At the ML-r2SCAN meta-GGA level, orthorhombic Li₄Sr₃Bi₄ (Cmc2₁, No. 36) shows an E of 53 GPa. According to ML-r2SCAN+rVV10, monoclinic MnGe₂Se₃ (Cm, No. 8) has an E of 48.9 GPa. According to ML-r2SCAN meta-GGA, monoclinic TaRuCo₂ (Pm, No. 6) has an E of 264 GPa. At the ML-r2SCAN+U level, monoclinic Pb₈Ti₈O₂₃ (Pm, No. 6) shows an E of 104 GPa. At the ML-r2SCAN meta-GGA level, rhombohedral Fe₁₂P₅ (R32, No. 155) shows an E of 197 GPa. According to ML-r2SCAN meta-GGA, orthorhombic Pd₇Pt₂Bi₂ (Imm2, No. 44) has an E of 99 GPa. At the ML-r2SCAN meta-GGA level, trigonal Nb₄Ge₂CO (P3̄m1, No. 164) shows an E of 224 GPa. At the ML-r2SCAN meta-GGA level, tetragonal Sc₅PdSn₄ (P4/mmm, No. 123) shows an E of 93 GPa. According to ML-r2SCAN meta-GGA, triclinic KCuZnTiSe₃N (P1, No. 1) has an E of 34.8 GPa. According to ML-r2SCAN+U, Ca2Ga5FeNiO12 (P212121) has an E of 177 GPa. At the ML-r2SCAN meta-GGA level, trigonal Ba₃LaTa₃As₄O₂₂ (P312, No. 149) shows an E of 100 GPa. According to ML-DFT (PBEsol), orthorhombic NiBi₂ (Pnnm, No. 58) has an E of 81 GPa.